Machine-learning estimates, not calculations

## HfZrO4 in Pc, Ba_Hf-V_Hf pair, an ordered alloy
estimated HSE06 results
binding energy (positive if they attract) (Ba_Hf(-2) + v_Hf(0) → Ba_Hf–v_Hf(-2)): 1.84 eV

## rutile SnO2 in P42/mnm, substitutional Ge on the Sn site adjacent to the I-on-O substitution
estimated HSE06 results
neutral binding energy: 0.46 eV

## wurtzite ZnO, interstitial zinc beside an aluminum atom occupying a zinc site
estimated HSE06 results
binding energy (positive if they attract) (between neutral defects): -0.68 eV

## zinc-blende InP in F-43m, complex of substitutional phosphorus on the indium sublattice and a Fe_i interstitial
ML-estimated HSE06 results
binding energy for all-neutral constituents: 0.88 eV

## 4H-SiC in P63mc, nitrogen substituting for carbon paired with a lithium interstitial
estimated HSE06 results
binding energy (positive if they attract) (between neutral defects): 1.25 eV

## ferroelectric orthorhombic HfO2, P on O's site next to W on Hf's site
surrogate HSE06 results
binding energy associated with P_O(-1) + W_Hf(-4) → P_O–W_Hf(-5): 0.21 eV

## 2H-MoS2, nearest-neighbor pair of a H atom at an interstitial site and Zr on the Mo site
ML-estimated HSE06 results
energy released by the reaction Zr_Mo(-2) + H_i(+1) → Zr_Mo–H_i(-1): 1.09 eV

## hexagonal La2O3, Ti on the La sublattice directly beside one Se atom in place of a host O atom
ML-HSE06 results
reaction energy gain for Se_O(+6) + Ti_La(+1) → Se_O–Ti_La(+7): 0.69 eV

## h-BN, manganese in place of one boron atom beside magnesium on the boron site
ML-HSE06 results
binding energy of the complex formed via Mg_B(-1) + Mn_B(-1) → Mg_B–Mn_B(-2): -0.48 eV

## α-Al2O3, Fe on Al's site next to interstitial F
ML-estimated HSE06 results
energy gain upon Fe_Al(0) + F_i(0) → Fe_Al–F_i(0): 0.66 eV

## cubic BAs in F-43m, Li on B's site next to Ti on B's site
ML-predicted HSE06 results
binding energy evaluated at the valence band's top: 0.49 eV

## monoclinic ZrO2, Al_Zr-Mn_Zr pair
estimated HSE06 results
stabilization energy of the pair in Al_Zr(0) + Mn_Zr(+2) → Al_Zr–Mn_Zr(+2): 0.54 eV

## beta-Ga2O3, Ge on Ga's site next to interstitial N
ML-estimated HSE06 results
binding energy (attraction positive) for Ge_Ga(+1) + N_i(+2) → Ge_Ga–N_i(+3): -0.93 eV

## argutite (GeO2), C_Ge-Sn_Ge pair
estimated HSE06 results
binding energy (positive if they attract) (C_Ge(0) + Sn_Ge(0) → C_Ge–Sn_Ge(0)): 0.28 eV

## fluorite CaF2, single Cl atom replacing F immediately neighbouring the O-on-F substitution
surrogate HSE06 results
neutral binding energy: 0.71 eV

## beta-Si3N4, Hf in place of one Si atom paired with Se replacing a N atom
ML-HSE06 results
binding energy, neutral complex from neutral partners: 1.29 eV

## zinc-blende GaAs, C occupying one As site and La occupying one Ga site on neighbouring sites
ML-predicted HSE06 results
binding energy (positive if they attract) (Fermi level at the conduction band's bottom): 0.39 eV

## rhombohedral LaAlO3, 1NN complex of In on the La sublattice with Al at a site normally held by O
ML-HSE06 results
charge-conserving binding energy for Al_O(-1) + In_La(0) → Al_O–In_La(-1): 1.14 eV

## wurtzite GaN, complex of a Be_i interstitial and a Be_i interstitial
estimated HSE06 results
complex binding energy for total charge +1: -0.05 eV

## 2H-tungsten diselenide, oxygen-on-selenium substitution next to interstitial vanadium
ML-estimated HSE06 hybrid DFT results
binding energy (O_Se^{0} + vanadium_i^{2+} → (O_Se-vanadium_i)^{2+}, > 0 is attractive): 0.09 eV

## silicon, nearest-neighbor pair of a vacancy on the Si site and a Pd atom occupying a Si site
ML-predicted HSE06 results
binding energy (positive if they attract) (Fermi level at the valence band's top): 1.71 eV

## α-quartz SiO2, nearest-neighbor pair of interstitial fluorine and a bromine atom occupying an oxygen site
ML-predicted HSE06 results
binding energy at E_F = mid-gap: 2.19 eV

## HfSiO4 in I41/amd, Ta substituting for Si with Y at a site normally held by Si as its nearest neighbour
ML-HSE06 results
equilibrium binding energy at mid-gap: 0.4 eV

## Cu2O in Pn-3m, H at an interstitial site and a single Na atom replacing Cu on neighbouring sites
surrogate HSE06 results
pair binding energy for a Fermi level at the conduction band's bottom: 0.24 eV

## w-AlN, nearest-neighbor pair of a Ni_i interstitial and an Al interstitial
surrogate HSE06 results
energy gain upon Al_i(+1) + Ni_i(0) → Al_i–Ni_i(+1): 0.82 eV

## InGaZnO4 in P2/m, one O atom in an interstitial position in the first coordination shell of Si on the Zn sublattice, an ordered alloy
ML-estimated HSE06 results
binding energy in the neutral charge state: 2.46 eV

## bixbyite Y2O3, C_O substitution next to La in place of one Y atom
surrogate HSE06 results
binding energy at E_F = mid-gap: 0.34 eV

## sphalerite ZnSe, nearest-neighbour pair of the Ba_Zn substitutional defect and Ba occupying one Zn site
surrogate HSE06 results
binding energy for Ba_Zn(0) + Ba_Zn(0) + h⁺ → Ba_Zn–Ba_Zn(+1): 0.1 eV

## tetragonal SrTiO3, complex of one K atom in an interstitial position and W at a site normally held by Sr at nearest-neighbour separation
surrogate HSE06 results
fixed-charge binding energy for W_Sr(+1) + K_i(+1) → W_Sr–K_i(+2): 0.15 eV

## cubic diamond (C), 1NN complex of interstitial Cl with a single Cr interstitial
ML-predicted HSE06 results
pair binding energy for a Fermi level at the valence band's top: -0.61 eV

## cubic CeO2, N substituting for O adjacent to a single Si atom replacing Ce
ML-HSE06 results
fixed-charge binding energy for N_O(+3) + Si_Ce(0) → N_O–Si_Ce(+3): 1.81 eV

## Ge-I, Sn_Ge-Te_Ge complex
estimated HSE06 results
complex binding energy with E_F at the conduction band's bottom: 0.06 eV